ML-HSE06 + spin-orbit coupling gives the junction between Ge and Al0.0625Ga0.9375As0.875Sb0.125, strained to GaAs (001) (remark: this method failed a lab check) a VBM of the first layer relative to the second layer of 0.4 eV. ML-HSE06 + spin-orbit coupling predicts that the junction between Si1−xGex (x = 0.125) and InP, strained to Ge (001) (remark: this method failed a lab check) has a VBM of the first layer relative to the second layer of 0.2 eV.